Machine-learning estimates, not calculations

Compound & System & Functional & Energy released by the reaction Be_Hf(0) + S_O(+4) → Be_Hf–S_O(+4) [eV] \\
\hline
monoclinic HfO2 & Be-on-Hf substitution adjacent to the S-on-O substitution & ML-predicted HSE06 & 5.68 \\